formula & symmetry & functional & lowest plasmon frequency [eV] \\
\hline
BTm₂Pt₉ & #166 & ML-r2SCAN & 16 \\
LaAu3Al & Cm & ML-r2SCAN & 11 \\
CuZr$_{2}$Se$_{4}$ & P3m1 & ML-r2SCAN+rVV10 & 3 \\
ordered Ca$_{3}$GaSi$_{1.5}$Ge$_{0.5}$Pd$_{6}$ & P-4m2 & ML-r2SCAN & 13 \\
Ta$_{8}$I$_{3}$F$_{3}$ & P-3m1 & ML-r2SCAN & 16 \\
PdTe$_{5}$ & C2/m & ML-r2SCAN+rVV10 & 17 \\
Nd$_{4}$Sm$_{3}$Rh$_{4}$ & Immm & ML-r2SCAN & 11 \\
Sc4AlSe2S & P-6m2 & ML-r2SCAN & 17 \\
LaZn$_{11}$ & I4$_{1}$/amd & ML-r2SCAN & 12 \\
ZrPd$_{4}$Au$_{3}$ & I4/mmm & ML-r2SCAN & 17 \\
Mg$_{5}$Ge$_{2}$O & Pbam & ML-r2SCAN & 14 \\
LaRuMg & P4/nmm & ML-r2SCAN & 12 \\
NbZn3Pt3 & R-3m & ML-r2SCAN & 14 \\
La$_{3}$Ti$_{6}$Al$_{25}$Rh$_{14}$ & I4/mmm & ML-r2SCAN & 17 \\
Zr$_{8}$Si$_{3}$Ni$_{4}$B$_{21}$ & Pbam & ML-r2SCAN & 21 \\
Ba$_{2}$Al$_{2}$B$_{3}$ & C2/m & ML-r2SCAN & 11 \\